Predictions of a model fitted to DFT for possibly hypothetical materials.

[ML-HSEsol] NaBe26Se26At (space group R3m): predicted band gap = 2.84 eV
[ML-r2SCAN+rVV10] Cl₂H₃NiO₃PSn₂ (001) (space group P-1, no. 2), from the bulk band edges: ionization potential = 6.03 eV
[ML-r2SCAN+rVV10 with HSE06 band edges] Fm-3m Rh(100) on F-43m ScPtSb(100) (remark: this method failed a lab check): electron barrier = 0.99 eV
[ML-r2SCAN with HSE06 band edges] Mg2BiVO6 (space group Cmc21), Li on Mg's site, in the growth that favours it most (remark: further charges may be stable): formation energy with Fermi level in mid gap = 0.11 eV
[ML-r²SCAN] Pb₃Zn/a-ZrO₂ (remark: a learned potential made the glass; this method failed a lab check): effective work function = 4.09 eV
[ML-r²SCAN] Hf₁₃N₁₈Rb₂ScSr₂ (space group Imma, no. 74): predicted band gap = 0.00 eV
[ML-HSE06 + spin-orbit coupling] interface of Al₀.₉₃₇₅Ga₀.₀₆₂₅Sb₀.₁₈₇₅P₀.₈₁₂₅ with Ga₀.₃₇₅Al₀.₆₂₅As, strained to GaAs (001) (remark: this method failed a lab check): electron barrier from the first layer into the second = 0.49 eV
[ML-r2SCAN+rVV10] Pt₃Sn(111)/TiO₂(001) (anatase type) stack (remark: this method failed a lab check): work of separation = 0.98 J/m²